Surrogate-model predictions

When Cmcm SrSn(001) on Fm-3m SrO(100) is calculated with ML-r2SCAN+rVV10 (remark: this method failed a lab check: work of separation), the ideal work of separation is 0.51 J/m².